{"formula": "Ca2K3S6U", "sg": "No. 12", "xc": "ML-r²SCAN+rVV10", "elastic shear modulus [GPa]": 25.6}
{"formula": "As2BiPb3Pd15", "sg": "No. 6", "xc": "ML-r²SCAN", "elastic shear modulus [GPa]": 30.0}
{"formula": "Ba8H4C48OF3", "sg": "P-6m2", "xc": "ML-r²SCAN", "elastic shear modulus [GPa]": 72}
{"formula": "Ce3S2Se", "sg": "No. 164", "xc": "ML-r²SCAN+rVV10", "elastic shear modulus [GPa]": 42.1}